Estimates, from a fitted model

Columns: ML-estimated thermal conductivity [W/(m K)]; ML-estimated melting point [K]; ML-estimated formation enthalpy [eV/atom]; ML-estimated θ_D [kelvin]; ML-estimated volume per atom [Å³]
BaNiO4Si = 2.9 1900 -2.7 420 13.78
Bi6O26W5Zn2 = 1.4 1300 -1.8 300 13.19
NiSiTe3 = 1.8 1000 -0.23 200 25.7
Cu8S6Sn (Pna21) = 1.0 1200 -0.31 280 16.83
Ag3As7Sn (P21/m) = 1.0 850 -0.02 230 22.2
CoHoSb = 2.1 1700 -0.75 270 20.0
Al0.4In0.6As (F-43m) = 6.3 1300 -0.41 280 25.5
Mg2Fe = 19 1100 0.03 390 18.02
Ho1.8Lu0.2O4Sr = 2.0 2400 -3.7 390 14.54
BaS2Se4Sn2Sr = 0.53 1100 -1.2 200 28.2
Ga2GeO5 = 6.3 1700 -2.2 520 11.76
In2O7SrY2 = 2.3 2200 -3.0 450 13.66
KCuS = 2.1 1000 -0.9 260 23.1
MgO4TlV = 1.7 1200 -2.3 320 15.52
PtSbZr = 5.0 1800 -1.0 240 19.43
Sc1.6Al0.4O3 = 8 2400 -3.8 710 11.18